Calculated results with some random noise added

When Al on In's site next to interstitial H in bixbyite In2O3 is calculated with approximate HSE06, the binding energy with pair and constituents neutral is -0.2 eV.

We ran approximate HSE06 on N on O's site next to Sn on Zn's site in wurtzite ZnO (remark: the host may rearrange around N_O(+3)) and found that its equilibrium binding energy at the valence band's top is -0.81 eV.

When the Te vacancy directly beside substitutional P on the Te site in zinc-blende ZnTe is calculated with approximate HSE06 (remark: P_Te–v_Te can rearrange into a lower defect; v_Te can rearrange into a lower defect), the binding energy (positive if they attract) (between neutral defects) is 0.82 eV.

When the nearest-neighbour configuration of Si on the Ge sublattice and Hf at a site normally held by Ge in hexagonal GeO2 is calculated with approximate HSE06, the binding energy of the pair in charge state +1 is -0.58 eV.

We ran approximate HSE06 on N on O's site next to W on Hf's site in HfZrO4 (space group Pc) (an ordered alloy) (remark: some electrons of N_O–W_Hf(-5) may be the host's own; N_O–W_Hf(-5) may not be converged; some electrons of W_Hf(-4) may be the host's own; a level of N_O–W_Hf may be missing) and found that its defect-pair binding energy for N_O(-1) + W_Hf(-4) → N_O–W_Hf(-5) is -0.22 eV.

We ran approximate HSE06 on the Zn-on-Sn substitution immediately neighbouring the Zn-on-Sn substitution in rutile SnO2 (space group P42/mnm) (remark: the host may rearrange around Zn_Sn–Zn_Sn(+2)) and found that its fixed-charge binding energy (q = +2) is 0.83 eV.

When Nb on the Mo sublattice adjacent to interstitial H in 2H-MoS2 (space group P63/mmc) is calculated with approximate HSE06, the binding energy (positive if they attract) (Nb_Mo(-1) + H_i(+1) → Nb_Mo–H_i(0)) is 0.08 eV.

When the nearest-neighbour pair of substitutional As on the B site and one As atom in place of a host B atom in zinc-blende BAs is calculated with approximate HSE06, the pair binding energy at total charge +2 is -0.09 eV.